Task: estimate the ML-HSE06 result for KO₁₂P₄Sm (space group C2/c) (remark: 4f levels left out).
Answer: predicted E_gap 7.57 eV

Q: What does ML-HSE06 give for Ca₃Ni₂O₁₅SbSi₃ (space group C2/c)?
A: The predicted E_gap is 1.92 eV.

Q: What does ML-HSE06 give for AsPdTe (space group P2₁3)?
A: The predicted E_gap is 0.00 eV.

Task: estimate the ML-HSE06 result for Cu₂NaS₂ (space group P3̄m1).
Answer: predicted E_gap 0.00 eV

Q: What does ML-HSE06 give for AsCs₂K₄Rb₂Sb₃ (space group Cm)?
A: The predicted E_gap is 0.86 eV.

Q: What does ML-HSE06 give for TmHO (space group P21/c) (remark: 4f levels left out)?
A: The predicted E_gap is 4.79 eV.

Q: What does ML-HSE06 give for C₁₃H₉F₂NO (space group P1̄)?
A: The predicted E_gap is 3.64 eV.

Q: What does ML-HSE06 give for Ir₃O₈ (space group C2)?
A: The predicted E_gap is 0.04 eV.